Output of a DFT surrogate for real and hypothetical materials:

Ca$_{3}$Gd$_{8}$Ge$_{3}$Pb$_{3}$O$_{25}$ (C2/c, monoclinic); ML-r2SCAN and HSE06; electronic contribution to the polarizability: 63.5 Å³ per formula unit
SnAg$_{2}$K$_{2}$S$_{4}$ (P2/c, monoclinic); ML-DFT-r2SCAN; electronic contribution to the polarizability: 31.2 Å³ per formula unit
Na2Mg7NiAg14Cl32 (Cm); ML-DFT-r2SCAN; electronic contribution to the polarizability: 74 Å³ per formula unit
Sc$_{6}$AsPO$_{14}$ (Pnma, orthorhombic); ML-DFT-HSE06; electronic contribution to the polarizability: 29.3 Å³ per formula unit
Li8STe6 (P63cm); ML-DFT-HSE06; electronic contribution to the polarizability: 55.6 Å³ per formula unit
KMgSO$_{4}$F (C2/c, monoclinic); ML-DFT-r2SCAN; electronic contribution to the polarizability: 7.2 Å³ per formula unit
Th$_{2}$Ag$_{2}$N$_{2}$TeSe (F-43m, cubic); ML-DFT-r2SCAN; electronic contribution to the polarizability: 29.8 Å³ per formula unit
KBaBi2MnFe3O10 (Pmm2); ML-DFT-HSE06; electronic contribution to the polarizability: 34.7 Å³ per formula unit